# Values estimated by a neural network for real and hypothetical materials

Compound & Space group & Functional & Predicted band gap [eV] \\
\hline
V(SeO4)F3 & Pbcn, no. 60 & ML-HSE06 & 4.09 \\